Estimates, from a fitted model

Columns: ML-estimated high-frequency dielectric constant; ML-estimated melting temperature T_m [K]
ferric sulfide is 12, 1193
ClF is 2.9, 176
Mg32Si16S63 is 4.7, 1508
Rb6Ca2O5 is 3.0, 1104
hafnium tetrabromide is 3.7, 685
Al0.72In0.28N is 4.6, 2239
Ge3(LaS3)4 is 6.1, 1436
Ba2Fe12Cu2O22 is 5.5, 1596
Cd2Al2Se5 is 6.0, 1299
Zn0.1Co0.9S is 13, 1355
LiWAsO6 is 4.0, 1169
FeSb3F15 is 2.3, 568
Mg3Al4GaSn3As11 is 9, 1231
Mn0.36Mg0.64TiO3 is 4.4, 1767
K3Tl3Sb4Se9 is 7.9, 754
BSr3O3 is 4.2, 1867
Sm4Tl3Cr3S12 is 7.9, 1450
Y0.87Au0.13N is 7.3, 2174
Rb3HgF5 is 2.2, 875
TbYBr6 is 3.4, 1063
CeMg3P3 is 9, 1667
CaZn9Co2P8 is 11, 1436
La0.16Pr1.84O3 is 4.3, 2312
Pb0.19Sn0.81Te is 46, 1056
B2BaIn2S7 is 5.3, 1139
Ga0.64In0.36P is 9, 1371
Ca3Ga2O6 is 3.4, 1829
Mg6Ge2Sn is 15, 1266
NaMg2InS4 is 4.5, 1366
HgCu2S4 is 10, 918
Sn0.5244Hf0.3956Se is 12, 1308
Tl2HfN2 is 10, 1275